Q: What does ML-r²SCAN+rVV10 with HSE06 band edges give for bcc W(110)/Sr₂TiO₄(001) (remark: this method failed a lab check)?
A: The electron barrier is -0.09 eV.

Q: What does ML-r²SCAN+rVV10 with HSE06 band edges give for P6/mmm LaGa2(10-12) on R-3m B6P(10-11) (remark: this method failed a lab check)?
A: The electron barrier is 1.35 eV.

Q: What does ML-r²SCAN+rVV10 with HSE06 band edges give for NbSi₂(0001)/Ga₃PO₇(11-20) (remark: this method failed a lab check)?
A: The electron barrier is 1.41 eV.

Q: What does ML-r²SCAN+rVV10 with HSE06 band edges give for WSi₂(101)/GdNbO₄(010) (remark: this method failed a lab check; 4f levels left out)?
A: The electron barrier is 0.71 eV.